These calculated values have been blurred a little, so none is exact

Crystal, Symmetry, Case, Method, Remark, Result
Si2N2O, Cmc21, vacancy of O next to interstitial H, approximate HSE06, the host may rearrange around v_O–H_i(-3); at or just beyond a band edge in HSE06, (3-/2-) defect level below the bottom of the conduction band -0.01 eV
hexagonal La2O3, P-3m1, Hf on La's site next to N on O's site, approximate HSE06, a level of Hf_La–N_O(-1) may be missing, (-/0) defect level below the bottom of the conduction band 0.27 eV